Approximate values from a learned model (not first-principles results).

Crystal; Functional; Remark; ρ [g/cm3]
Al₃₃Mg₈.₈O₅₈.₂ glass; ML-r2SCAN+rVV10; a learned potential made the glass; 3.07
glassy molybdenum-boron (84 at.% Mo and 16 at.% B); ML-DFT-r2SCAN; a learned potential made the glass; 9.45
amorphous Si60Co40 oxide; ML-r2SCAN+rVV10; a learned potential made the glass; 3.01
Si₁₈.₉Ga₁₅.₆La₆.₆O₃₄.₈N₂₄.₂ glass; ML-r2SCAN+rVV10; a learned potential made the glass; 4.35
Y₂₁.₄Hf₁₅.₅O₆₃.₁ glass; ML-r2SCAN+rVV10; a learned potential made the glass; 7.01
glassy iron-barium-tantalum (64 at.% Fe, 24 at.% Ba and 12 at.% Ta); ML-DFT-r2SCAN; a learned potential made the glass; 6.74
amorphous Fe49B31N20; ML-DFT-r2SCAN; a learned potential made the glass; 6.24
a-(MgO)₀.₇₄₂(Al₂O₃)₀.₂₅₈; ML-r2SCAN+rVV10; a learned potential made the glass; 3.00
Hf₃₂.₂Zr₃.₆O₄₉.₄N₁₄.₈ glass; ML-r2SCAN+rVV10; a learned potential made the glass; 9.42
SiB₀.₁₄₃C₀.₀₄₈ glass; ML-DFT-r2SCAN; a learned potential made the glass; 3.82
Hf₁₆.₈Bi₉.₁Nb₇.₇O₆₆.₄ glass; ML-r2SCAN+rVV10; a learned potential made the glass; 8.01
Si₂₅.₇Y₁₄.₄O₃₃.₅N₂₆.₃ glass; ML-r2SCAN+rVV10; a learned potential made the glass; 3.79
amorphous Cu82Bi18 oxide; ML-r2SCAN+rVV10; a learned potential made the glass; 6.50
molybdenum-silicon glass (27 at.% Mo and 73 at.% Si); ML-DFT-r2SCAN; a learned potential made the glass; 5.34
Al₂₃.₅Hf₇.₁Zr₆.₇O₆₂.₈ glass; ML-r2SCAN+rVV10; a learned potential made the glass; 5.14
amorphous W45Si32Se23 oxide; ML-r2SCAN+rVV10; a learned potential made the glass; 4.36
Bi₃₁.₂Pb₁₁O₅₇.₈ glass; ML-r2SCAN+rVV10; a learned potential made the glass; 8.24
germanium-tellurium-selenium glass (15 at.% Ge, 11 at.% Te and 74 at.% Se); ML-r2SCAN+rVV10; a learned potential made the glass; 4.40
amorphous Bi49In42B9 oxide; ML-r2SCAN+rVV10; a learned potential made the glass; 7.52
Si₁₇.₁Ge₁₁.₆La₅.₅O₆₅.₈ glass; ML-r2SCAN+rVV10; a learned potential made the glass; 3.53
W₁₈.₉Hf₈.₁O₇₃ glass; ML-r2SCAN+rVV10; a learned potential made the glass; 6.09
hafnium-silicon-tellurium glass (13 at.% Hf, 45 at.% Si and 42 at.% Te); ML-r2SCAN+rVV10; a learned potential made the glass; 4.98
Y₁₉.₂Si₁₁.₃Al₇.₂O₆₂.₃ glass; ML-r2SCAN+rVV10; a learned potential made the glass; 4.09
amorphous Al84Te12B4 oxynitride with 37% N; ML-r2SCAN+rVV10; a learned potential made the glass; 3.59